Surrogate-model predictions

hexagonal Co(0001)/ThGe(100) interface by ML-predicted r2SCAN+rVV10 => interfacial work of separation 3.14 J/m^2
AgTaF6(001)/monoclinic HfZrO4(001) [ferroelectric hafnia (100)] interface by ML-predicted r2SCAN+rVV10 => interfacial work of separation 0.98 J/m^2
P-3m1 MgBe2N2(0001) on P63mc ZnO(11-20) by ML-predicted r2SCAN+rVV10 => interfacial work of separation 1.72 J/m^2
GaS(0001)/Cu2CdSiTe4(001) interface by ML-predicted r2SCAN+rVV10 => interfacial work of separation 0.26 J/m^2